1. LiSi2CN (P-4m2, no. 115), temperature: 300: ML-r2SCAN mean lattice thermal conductivity with one isotope of each element at 300 K by the Boltzmann equation in r2SCAN 80 W/(m K)
2. distrontium silicide (Sr2Si) (Pnma, no. 62), temperature: 300: ML-r2SCAN mean lattice thermal conductivity with one isotope of each element at 300 K by the Boltzmann equation in r2SCAN 1.5 W/(m K)
3. SrGaGeH (P3m1), at 300 K: ML-r2SCAN isotopically pure lattice thermal conductivity 8 W/(m K)
4. ZrOS (P4/nmm): ML-r2SCAN+rVV10 mean lattice thermal conductivity with one isotope of each element at 300 K by the Boltzmann equation in r2SCAN 18 W/(m K)
5. C8H8Cu3Na2O16 (P-1, no. 2), 300 K: ML-r2SCAN+U isotopically pure lattice thermal conductivity 1.2 W/(m K)
6. BaZnMnS3 (Cmcm, no. 63), 300 K: ML-r2SCAN isotopically pure lattice thermal conductivity 1.6 W/(m K)
7. Li3CoH6 (R-3): ML-r2SCAN mean lattice thermal conductivity with one isotope of each element at 300 K by the Boltzmann equation in r2SCAN 5 W/(m K)
8. Zn2Ti3O8 (Cmc2_1, no. 36), temperature: 300: ML-r2SCAN mean lattice thermal conductivity with one isotope of each element at 300 K by the Boltzmann equation in r2SCAN 4 W/(m K)
9. BiSb2S5 (C2, no. 5), 300 K: ML-r2SCAN+rVV10 isotopically pure lattice thermal conductivity 0.8 W/(m K)
10. NaLaSe2 (C2/m, no. 12), 300 K: ML-r2SCAN+rVV10 isotopically pure lattice thermal conductivity 2.5 W/(m K)
11. Mg7Si2Sb2 (Cmm2, no. 35): ML-r2SCAN mean lattice thermal conductivity with one isotope of each element at 300 K by the Boltzmann equation in r2SCAN 1.7 W/(m K)
12. KRbCdBiSb (P-1, no. 2), 300 K: ML-r2SCAN+rVV10 isotopically pure lattice thermal conductivity 0.7 W/(m K)